Machine-learning estimates, not calculations

Crystal  Method  Remark  Interfacial work of separation [J/m^2]
monoclinic Cu6Sn5(001) on a tetragonal PdHg(101) substrate  surrogate r2SCAN+rVV10  -  1.9
Pm-3m MgAu(100) on P-4m2 HgCdTe2(001) [zincblende (100)]  surrogate r2SCAN+rVV10  this method failed a lab check: work of separation  1.2
orthorhombic Ag3AsS4(010) on a triclinic Bi4O7(010) substrate  surrogate r2SCAN+rVV10  -  0.4
cubic VRh3(111) on a hexagonal TiB2(0001) substrate  surrogate r2SCAN+rVV10  -  5.9
trigonal PtTe2(0001) on a hexagonal BN(0001) substrate  surrogate r2SCAN+rVV10  this method failed a lab check: work of separation  0.3
cubic LiZn(100) on a monoclinic TiO(20-1) substrate  surrogate r2SCAN+rVV10  -  2
F-43m AlAs(111)B on P4/mmm K2PdCl4(100)  surrogate r2SCAN+rVV10  -  0.4
orthorhombic CuTe(001) on a trigonal Ti6O(0001) substrate  surrogate r2SCAN+rVV10  -  2.3